* V3Ag2 [P4/mbm]: ML-r2SCAN bulk over shear modulus 2.8
* PdPtGa2 [P2_1]: ML-r2SCAN bulk over shear modulus 2.7
* Ca4IrO6 [R-3c]: ML-r2SCAN bulk over shear modulus 2.4
* Bi12In19RhO48 [R-3]: ML-r2SCAN bulk over shear modulus 2.5